Neither calculated nor measured, every value below is a machine-learned model's estimate of what the named method would find. Some random noise has been added.

The value we adopt for the surrogate HSE06 binding energy (neutral pair relative to its separate neutral parts, positive if bound) of a complex of one N atom in an interstitial position and one Ni atom in an interstitial position at nearest-neighbour separation in SiGe, ordered as zinc blende (the real alloy is random) is about 1.9 eV.
System: the Cr-on-Ge substitution in the first coordination shell of a single Ru atom replacing Ge in SiGe, ordered as zinc blende (the real alloy is random) (remark: all defects neutral); functional: surrogate HSE06; defect-defect binding energy: 0.2 eV.
Within the surrogate HSE06 approximation, the interstitial-to-cluster binding energy for the B interstitial bound to a vacancy decorated with four Ga on adjacent substitutional sites in Si (remark: all defects neutral) takes the value about 3.9 eV.
According to surrogate HSE06, the interstitial binding energy (relative to the existing neutral cluster and a distant neutral interstitial, positive if bound) for the defect in Si made by adding Ta at an interstitial site to a vacancy with one Zn on neighbouring lattice sites equals 3.02 eV.
The surrogate HSE06 total binding energy (energy released on assembling the neutral cluster from isolated neutral defects) for the dopant-decorated vacancy BiGa2V in germanium is about 2.47 eV.
Surrogate HSE06 | one Ta atom in an interstitial position added to a vacancy with one Be on neighbouring lattice sites in silicon | attachment energy (one extra neutral interstitial joining a neutral cluster, positive if bound) | 3.5 eV
Method: surrogate HSE06; property: pair stabilization energy (energy saved by combining two neutral defects into a neutral complex); structure: germanium containing Bi on the Ge sublattice and a single Ca atom replacing Ge as nearest neighbours; value: 1.8 eV.
